beryllium orthosilicate (Be2SiO4) [Pnnm] by ML-r2SCAN meta-GGA => κL (avg., isotopically pure, 300 K, r2SCAN-BTE) 48 W/m-K
intermetallic RhAl3 [Pnma] by ML-r2SCAN, quasi-harmonic to first order => mean linear thermal expansion coefficient at 300 K from r2SCAN 10.4 ppm/K
thallium uranium tin selenide (Tl2USnSe4) [P2/m] by ML-r2SCAN+rVV10 => κL (avg., isotopically pure, 300 K, r2SCAN-BTE) 0.72 W/m-K
Ni (001) on top of NbSi2 (0001) by ML-r2SCAN+rVV10 (remark: this method failed a lab check) => work of interfacial separation per unit area 4.97 J/m2
As2Mg [I4/mmm], Mg–As antisite pair, charge: 0 by ML-r2SCAN meta-GGA => site-exchange energy for two neighboring atoms 1.82 eV
red copper oxide (Cu2O) [Pn-3m], Be_Cu center by ML-r2SCAN with HSE06 band edges (remark: further charges may be stable) => (1+/0) donor level above the valence band 1.53 eV
film of Lu3Si5 on AlAs (001) by ML-r2SCAN meta-GGA => γ_int 0.25 J/m2
amorphous Ti0.7S0.18Hf0.12 by ML-r2SCAN+rVV10 (remark: a learned potential made the glass) => density (d) 6.01 g/cm³
β-W (100)/trigonal La2O3 (0001) by ML-r2SCAN+rVV10 with HSE06 band edges (remark: this method failed a lab check) => ΦBn 1.59 eV
technetium zinc boride (TcZnB4) [P-6m2] by ML-r2SCAN meta-GGA => predicted bandgap 0.00 eV
amorphous Ag67In20Zn13 oxide by ML-r2SCAN+rVV10 (remark: a learned potential made the glass) => modulus of elasticity 68 GPa
zinc iron tantalum oxide (Zn2FeTaO6) [Fm-3m], (111)-oriented surface, from the bulk band edges by ML-r2SCAN+U => IP 6.28 eV
crystalline Ti3BeC4 on an amorphous Al2O3 substrate by ML-r2SCAN meta-GGA (remark: a learned potential made the glass; this method failed a lab check) => metal gate effective work function 3.81 eV
Mg14SiW3Au4 [Imm2], (001) surface by ML-RPBE => energy of hydrogen adsorption with the revised Perdew–Burke–Ernzerhof (RPBE) functional -0.24 eV
intermetallic CrRh5Pt6 [Immm], (031)-oriented surface by an ML model of the study of adsorption in HSE06+D4 (starting from r2SCAN's structures) => H adsorption energy (HSE06+D4) -0.86 eV
copper indium aluminum telluride (Cu2InAlTe4) [I-4], Ga_In center by ML-HSE06 hybrid DFT (remark: further charges may be stable) => (1+/0) donor level above the valence band 0.01 eV
lithium barium manganese nitride (Li3BaMnN3) [R-3] by ML-r2SCAN meta-GGA => conduction-band effective mass 3.1 m₀
Fe(110) on TaN(10−10) (tungsten carbide structure) by ML-r2SCAN+rVV10 (remark: this method failed a lab check) => work of interfacial separation per unit area 3.22 J/m2
silver mercury tin oxide (Ag2HgSnO4) [Pc] by ML-r2SCAN meta-GGA => ε(0) 14.9
Cs2NaLi3SbAs [P-1], (001)-oriented surface by ML-r2SCAN+rVV10 => IP 1.56 eV
interface of HgZnSe (37.5% Hg) with HgMgS (56.25% Hg), strained to GaAs (110) by ML-HSE06 + spin-orbit coupling (remark: this method failed a lab check) => valence band offset ΔEv (positive if lower in Hg0.5625Mg0.4375S) 0.75 eV
Bi (0001) on top of AlF3 (11−20) by ML-r2SCAN+rVV10 with HSE06 band edges => ΦBn 1.52 eV
RaIn4O7 [C2/c], (31-1) surface by ML-r2SCAN meta-GGA => IP 5.74 eV
amorphous silicon aluminum oxynitride (Al/(Si+Al) = 0.46, N/(N+O) = 0.33) by ML-HSE06 hybrid DFT (remark: a learned potential made the glass) => predicted Eg including tail states 4.48 eV
crystalline Hf3BiN4 on an amorphous Al2O3 substrate by ML-r2SCAN meta-GGA (remark: a learned potential made the glass) => work of separation with slabs frozen at the interface geometry 1.09 J/m2
interface of GaP with GaAsP (56.25% P), strained to AlAs (110) by ML-HSE06 + spin-orbit coupling (remark: this method failed a lab check) => conduction band offset ΔEc (positive if lower in GaP) 0.09 eV
interface of Si0.15625Ge0.75Sn0.09375 with Ge, strained to Si (001) by ML-HSE06 + spin-orbit coupling (remark: this method failed a lab check) => conduction band offset ΔEc (positive if lower in Si0.15625Ge0.75Sn0.09375) 0.14 eV
NdOsSi [P4/nmm] by ML-r2SCAN meta-GGA => elastic shear modulus 53 GPa
γ-Li3PO4 (110) grown on orthorhombic ZnSiN2 (120), fit 3 by ML-r2SCAN+rVV10 with HSE06 band edges => valence band offset ΔEv (positive if lower in ZnSiN2) -2.11 eV
Ir [Fm-3m], dilute Ag solute by ML-r2SCAN meta-GGA => solution energy E_sol (elemental solute reference) 1.61 eV
amorphous S0.69As0.18Ga0.13 by ML-r2SCAN+D3 (remark: a learned potential made the glass) => predicted energy gap excluding band tails 1.78 eV
Ra2Sb15O32 [R-3], neutral V_O center, at the O-rich extreme by ML-r2SCAN meta-GGA => formation energy 1.27 eV